Values estimated by a neural network for known or invented materials (not calculations):

Within ML-DFT (r2SCAN), cubic Ti$_{6}$In$_{2}$H (Fm-3m) is found to have a modulus of rigidity (G) of 45.0 GPa.